However they are worded, all statements below give machine-learned estimates of the named method's results, not calculations or measurements. Some random noise has been added.

Based on ML-predicted r2SCAN, the separation energy per unit area (after relaxation, impurity kept on the side that minimizes the energy) for the W(110)/Ta-terminated tungsten carbide-structured TaN(0001) boundary decorated with C impurities at 8.3e14 cm⁻² (remark: not checked against measurements) is estimated at 6.4 J/m2.
With exchange and correlation described by ML-predicted r²SCAN+rVV10, the work of separation after relaxation for the Mo(110)/ZrC(110) boundary decorated with 3.2 atoms of Cl per square nanometre (remark: this method has passed no lab check, and failed one on pairs that react) is 2.5 J/m2.
If you need the interfacial work of separation for Nb(110) in contact with Ti2N(111) across an interface containing S at 1.06 monolayer coverage (remark: this method has passed no lab check, and failed one on pairs that react), ML-predicted r²SCAN+rVV10 gives 2.19 J/m2.
For reference, the ML-predicted r2SCAN work of separation (relaxed separated slabs minus the joined interface, per unit area, with the impurity on its preferred side) for Sn(100)/β-silicon nitride-structured Si3N4(0001) with 10.7 S atoms per square nanometre between film and substrate (remark: not checked against measurements) is 0.9 J/m2.
For a system consisting of the Sb(0001)/Si-terminated W5Si3(110) interface after the addition of 2.25 ML of F (remark: not checked against measurements), the ML-predicted r2SCAN relaxed separation work is about 0.07 J/m2.
With the ML-predicted r²SCAN+rVV10 functional, the relaxed separation work for an interface holding an amount of N equivalent to 1/4 ML between Sn(100) and Pd2Si(11-21) (remark: this method has passed no lab check, and failed one on pairs that react) works out to 2.00 J/m2.
ML-predicted r²SCAN+rVV10 | a layer of Ni(111) on a substrate of RuO2(110) with a sheet density of 3.8e14 S atoms per cm² sandwiched between them (remark: this method has passed no lab check, and failed one on pairs that react) | separation energy per unit area (after relaxation, impurity kept on the side that minimizes the energy) | 1.3 J/m2
Density functional theory with ML-predicted r²SCAN+rVV10 puts the relaxed separation work for the CoAl(110)/Hf-terminated HfB2(0001) boundary decorated with B impurities at 4.7e14 cm⁻² (remark: this method has passed no lab check, and failed one on pairs that react) at 4.9 J/m2.
Next is the TiN(001)-on-NiGe(210) interface carrying 1/3 ML of N (remark: this method has passed no lab check, and failed one on pairs that react), where ML-predicted r²SCAN+rVV10 puts the relaxed film-substrate work of separation at about 1.44 J/m2.
Using ML-predicted r2SCAN, we find that the work of separation after relaxation for Mg(0001) in contact with B-terminated MgB2(0001) across an interface containing a sheet density of 5.3e14 Zr atoms per cm² (remark: not checked against measurements) is 2.3 J/m2.
The predicted work of separation (relaxed separated slabs minus the joined interface, per unit area, with the impurity on its preferred side) for a film of Os(0001) on Nb2O5(111) with 4.0e14 atoms/cm² of Mn at the interface (remark: not checked against measurements), using ML-predicted r2SCAN, is 1.8 J/m2.
